All results below come from a machine-learned surrogate that estimates what the named method would give; none is a calculation or measurement. Some random noise has been added.

Evaluating the relaxed separation work (lower of the values for leaving the impurity on the film or on the substrate) for the interface between Cr(110) and MgO(110) (rock salt structure) containing N at an areal density of 8.0 nm^-2 (remark: this method failed a lab check: a work of adhesion's change between two substrates) with ML-r2SCAN+rVV10 gives 1.40 J/m².
Based on ML-r2SCAN+rVV10, the relaxed separation work for the W(110)/LaPO4(010) (monazite structure) stack with 11.6 O atoms per square nanometre between the layers (remark: this method failed a lab check: a work of adhesion's change between two substrates) is estimated at 0.7 J/m².
For TiN(001) deposited over F at a coverage of 0.21 ML on TaN-ended Ta2N(-12-11) (ε-Fe2N structure) (remark: this method has passed no lab check, and failed one on pairs that react), we find the ML-r2SCAN+rVV10 interfacial work of separation to be about 0.74 J/m².
For a system consisting of the CuZn(110)/N-ended TaN(0001) (tungsten carbide structure) interface after the addition of Cl at a dose of 9.4e14 cm^-2 (remark: this method has passed no lab check, and failed one on pairs that react), the ML-r2SCAN+rVV10 relaxed separation work (lower of the values for leaving the impurity on the film or on the substrate) is 0.6 J/m².
Next is zircon-type YVO4(100) covered first with C at 4.5 atoms per nm² and then with Re(0001) (remark: not checked against measurements), where ML-r2SCAN puts the relaxed work of separation (cost per unit area of detaching the film, with the impurity on the more favourable face) at 0.8 J/m2.
Checked the ML-r2SCAN+rVV10 work of adhesion (energy per area to part the interface into relaxed surfaces, leaving the impurity where the energy is lower) for a film of Re(0001) on MoC(10-10) (tungsten carbide structure) with N at 0.58 monolayer coverage at the interface (remark: this method has passed no lab check, and failed one on pairs that react) and got 2.5 J/m².
In the case of baddeleyite-type ZrO2(001) covered first with F at 3.7 atoms per nm² and then with In(101) (remark: not checked against measurements), the relaxed film-substrate work of separation from ML-r2SCAN is 1.1 J/m2.
The entry for the CuZn(110)-on-Zr-ended 211 MAX-type Zr2SnC(0001) interface carrying Mg at a coverage of 0.44 ML (remark: this method has passed no lab check, and failed one on pairs that react) records the ML-r2SCAN+rVV10 interfacial work of separation as 2.4 J/m².
What does ML-r2SCAN give for the work of separation (relaxed separated slabs minus the joined interface, per unit area, with the impurity on its preferred side) of Ag(111) bonded to B-ended TaB2(0001) (aluminium diboride structure) with 8.7 atoms/nm² of H in between (remark: not checked against measurements)? 0.9 J/m2.
Going by ML-r2SCAN, the work of adhesion (energy per area to part the interface into relaxed surfaces, leaving the impurity where the energy is lower) for a layer of Ag(111) on a substrate of GeO2(101) (rutile structure) with 11.9 S atoms per square nanometre sandwiched between them (remark: not checked against measurements) should be 0.1 J/m².
Next is the interface between Pt(111) and CeO2(111) (fluorite structure) containing 0.46 ML of S (remark: this method failed a lab check: a work of adhesion's change between two substrates), where ML-r2SCAN+rVV10 puts the work of adhesion (energy per area to part the interface into relaxed surfaces, leaving the impurity where the energy is lower) at 0.35 J/m².
Note on the NiAl(110)/Li2O(110) (antifluorite structure) junction incorporating 3/4 ML of S (remark: this method failed a lab check: a work of adhesion's change between two substrates): work of separation (relaxed, with the impurity staying on whichever surface gives the lower energy) with ML-r2SCAN+rVV10 is 0.8 J/m2.
The ML-r2SCAN+rVV10 number for the relaxed work of separation (cost per unit area of detaching the film, with the impurity on the more favourable face) of the Pb(001)/calcium hexaboride-type LaB6(111) boundary decorated with 1.67 ML of H (remark: this method has passed no lab check, and failed one on pairs that react) is about 0.3 J/m².
For TiAl(101) in contact with HfO2(111) (baddeleyite structure) across an interface containing 7.2 H atoms per square nanometre (remark: this method failed a lab check: a work of adhesion's change between two substrates), the ML-r2SCAN+rVV10 work of separation (relaxed, with the impurity staying on whichever surface gives the lower energy) is 1.33 J/m2.
The short answer is that the ML-r2SCAN relaxed work of separation (impurity left on the energetically preferred surface) for Nb(110) deposited over 3.3e14 C atoms per square centimetre on TiAl-ended Ti3AlC(111) (antiperovskite structure) (remark: not checked against measurements) is 4.7 J/m².
The value we adopt for the ML-r2SCAN work of separation after relaxation of the TiAl(101)/rhombohedral trifluoride-type AlF3(01-12) interface after the addition of C impurities at 9.7e14 cm⁻² (remark: not checked against measurements) is 0.67 J/m².
Evaluating the relaxed separation work for a layer of Mo(110) on a substrate of CrB-type NbB(111) with N impurities at 2.9e14 cm⁻² sandwiched between them (remark: not checked against measurements) with ML-r2SCAN gives 3.94 J/m².
